# Neural-network predictions for materials that may not exist

At the ML-r2SCAN+rVV10 level, La3SrSb2 (space group P4/nmm, no. 129) shows a reflectance at 550 nm of 35 %.

At the ML-r2SCAN level, LaWN2 (space group Pnma) shows a reflectance at 550 nm of 37 %.